Estimated by a model fitted to DFT

monoclinic HfO2, complex of C in place of one Hf atom and an In_Hf substitution by surrogate HSE06 (remark: shallow levels aren't counted) => position of the +2/+1 level above the VBM 0.5 eV